Estimates, from a fitted model

For each compound: ML-estimated band gap [eV]; ML-estimated Debye characteristic temperature [kelvin]; ML-estimated optical dielectric constant; ML-estimated thermal conductivity [W/(m K)]; ML-estimated formation enthalpy [eV/atom]
As0.999S0.999B0.002 2.38 163 6.8 1.77 -0.16
Ge0.9Sn0.1S 1.51 259 11.1 1.07 -0.35
Ba4IrS6 1.25 220 5.7 0.95 -1.80
AlInAg2Te4 1.53 171 7.8 0.97 -0.37
SbOI (antimonyl iodide) 2.27 157 6.6 1.51 -0.93
LaTlSeS 2.09 180 7.0 1.08 -1.66
Sr6Mg3Ti6SnO22 3.41 530 4.57 1.91 -3.26
Sr0.24Zn0.76O 3.38 396 3.69 3.53 -2.08
SnH5CI2.6Br0.4N2 1.66 146 4.00 1.10 -0.31
Dy4N2O3 2.57 372 5.1 3.19 -3.01
BiCl0.2F2.8 4.32 236 3.57 0.80 -2.27
Ho(IO3)3 4.19 247 4.10 1.15 -1.04
Li2InAlSe4 3.13 251 4.86 2.91 -1.12
K0.08Cs1.92ZnGe3Se8 2.30 161 5.1 0.62 -0.74
Na3GaN2 1.73 432 4.09 4.81 -0.33
Ba4ScTaO8 4.13 364 4.13 1.54 -3.38
Co2SmPO6 3.29 440 3.43 3.02 -2.48
BaTi2S4.5O0.5 [C2, #5] 1.16 293 7.7 0.82 -1.88
Li0.95Al0.05InSn 0.27 227 18.4 2.92 -0.21
Yb4PtSe7 0.89 201 9.7 1.15 -1.60
AgIn0.91Sn0.09O2 3.00 293 4.74 3.68 -1.25
HgAg2GeS4 1.82 204 6.7 0.51 -0.30
Cs0.1Rb0.9SnI3 1.56 115 5.6 0.320 -0.99
CsMn6Cu8ClO24 1.01 393 6.1 2.97 -1.33